compound & symmetry & functional & electron effective mass [m_0] \\
\hline
Ir$_{3}$ScS$_{6}$ & P2$_{1}$/m, No. 11 & ML-r2SCAN & 1.39 \\